Estimated by a model fitted to DFT

With ML-predicted HSE06, we obtain for P on the As site paired with a As vacancy in charge state +3 in AlAs (zinc-blende) a migration energy of 2.14 eV.

Calculations on diffusing Re interstitials in the +1 charge state in zinc-blende GaSb with estimated r2SCAN yield a migration energy of 0.93 eV.